Estimates, from a fitted model

For each compound: ML-estimated direct band gap [electron-volts]; ML-estimated energy gap [electronvolts]; ML-estimated atomic volume [Å³ per atom]; ML-estimated formation energy [eV/atom]; ML-estimated bulk modulus [GPa]
Li5.4Na0.6NI3 (Fm-3m, cubic) 3.55 3.07 22 -1.02 25.5
Al0.9Ga1.1O3 6.44 5.99 9.5 -2.82 218
Ba2Cl3O9 (Im-3, cubic) 7.41 7.55 16.9 -1.05 27.4
Ba0.45Sr0.55GeO3 5.29 4.60 15.3 -2.63 78
SrHoAgS3 2.88 2.67 23 -1.84 60
PbS2 (P212121) 1.45 1.21 24 -0.35 52
Mg6Zn4In2Te13 2.16 2.21 32 -0.76 37.1
Ge0.94Sn0.06S 1.54 1.54 21 -0.35 35.0
SrYCuSe3 2.27 2.10 24 -1.76 52
Ca0.9Sr0.1TiO3 3.98 3.32 11.3 -3.46 175
SrCeCuO3 2.38 2.44 16.0 -2.80 89
Hf3Ti3GeTe12S 0.43 0.18 27 -0.85 36.3
Hf0.75Sn0.25NCl (R-3m, rhombohedral) 3.61 2.72 17.9 -1.70 55
La1.2Bi0.8S3 1.68 1.22 24 -1.61 60
Ca9YbAs7 1.13 1.13 26 -1.33 52
SrTmLiS3 3.81 3.64 22 -2.22 55